Machine-learning estimates, not calculations

surrogate r2SCAN run on rock-salt MgO, diffusing I interstitials in charge state +1 finished: migration energy = 1.07 eV
estimated HSE06 run on germanium, nearest-neighbor pair of a F atom at an interstitial site and N replacing a Ge atom finished: binding energy (Fermi level at the valence band's top) = 0.89 eV
surrogate HSE06 run on La2O3, interstitial P atoms with charge +1, hexagonal finished: migration enthalpy = 1.21 eV
ML-HSE06 run on silicon, K_i-N_i complex (remark: shallow levels aren't counted) finished: transition level for +2/+1 relative to the VBM = 0.11 eV
estimated HSE06 run on α-Al2O3 in R-3c, complex of the Na interstitial and one Nb atom in place of a host Al atom at nearest-neighbour separation finished: binding energy for E_F pinned at the valence band's top = -0.69 eV
estimated HSE06 run on 2H-WS2 in P63/mmc, Nb substituting for W as a nearest neighbour of a single Ca atom replacing W finished: energy lowering upon pairing, Ca_W(0) + Nb_W(-1) → Ca_W–Nb_W(-1) = 0.24 eV
ML-predicted r2SCAN run on 4H-SiC, Mn substituting Si and migrating via a Si vacancy in the -1 charge state finished: hopping barrier for long-range diffusion = 4.15 eV
estimated HSE06 run on wurtzite BeO, extra, interstitial Na atom beside a Be vacancy (remark: shallow levels aren't counted) finished: ε(0/-1) above the valence band maximum = 1.68 eV
ML-estimated HSE06 run on cubic BAs, Li on the B site next to interstitial Cu (remark: shallow levels aren't counted) finished: ε(0/-1) − E_V = 0.43 eV
surrogate HSE06 run on InGaZnO4 in P2/m, Ag atom occupying a Ga site paired with a Be_In substitution, an ordered alloy finished: binding energy (positive if they attract) (Fermi level at the conduction band's bottom) = -0.34 eV
ML-predicted HSE06 run on monoclinic ZrO2, Ni interstitial beside a N atom occupying an O site finished: association energy for N_O(+2) + Ni_i(+2) → N_O–Ni_i(+4) = -0.31 eV
ML-r2SCAN run on GaN, -5 state of vacancy-mediated Na_Ga (V_Ga partner), wurtzite finished: activation energy for migration = 2.24 eV
ML-r2SCAN run on zinc-blende GaSb, B(Ga) diffusing via V(Ga) with charge +1 finished: diffusion barrier = 2.06 eV
estimated r2SCAN run on β-Si3N4, -1 state of Sb_int finished: diffusion barrier = 0.31 eV
surrogate HSE06 run on monoclinic HfO2, barium in place of one hafnium atom paired with the hafnium vacancy (remark: shallow levels aren't counted) finished: energy of the -4/-6 transition above the valence band top = 3.08 eV
ML-HSE06 run on In0.5Ga0.5As, with In and Ga in alternate (001) planes (the real alloy is mostly random), nearest-neighbor pair of an extra, interstitial C atom and Hf substituting for Ga finished: Fermi-level-dependent binding energy at mid-gap = 0.42 eV
ML-HSE06 run on alpha-quartz SiO2 in P3221, Zn on the Si site beside Hf at a Si site (remark: shallow levels aren't counted) finished: E(+1/0) − E_VBM = 0.12 eV
ML-HSE06 run on β-Ga2O3, Mo-on-Ga substitution paired with S at a site normally held by O at nearest-neighbour distance finished: binding energy, neutral complex from neutral partners = 0.06 eV
ML-estimated HSE06 run on diamond, first-neighbour pair formed by a single Be atom replacing C and one Te atom in place of a host C atom finished: binding energy with the Fermi level at the valence band's top = 4.01 eV
ML-HSE06 run on wurtzite ZnO, Ag_Zn-Sb_Zn pair finished: binding energy (attraction positive) for Ag_Zn(-1) + Sb_Zn(+2) → Ag_Zn–Sb_Zn(+1) = 1.09 eV
ML-estimated HSE06 run on hafnon, HfSiO4, Ni_Si substitution beside bromine replacing an oxygen atom finished: binding energy when E_F lies at the conduction band's bottom = 0.26 eV
ML-estimated HSE06 hybrid DFT run on GaAs, pair made of an As-on-Ga antisite defect and the vanadium interstitial (remark: shallow levels aren't counted) finished: transition level above valence band (+1/0) = 1.12 eV
surrogate HSE06 run on bulk 2H-WSe2, nearest-neighbour pair of the P_W substitutional defect and Na at a site normally held by W (remark: shallow levels aren't counted) finished: -1/-2 charge-state transition energy above the VBM = 0.71 eV
ML-predicted HSE06 run on wurtzite AlN, silicon replacing an aluminum atom beside substitutional manganese on the aluminum sublattice (remark: shallow levels aren't counted) finished: +1/0 charge-state transition energy above the VBM = 1.76 eV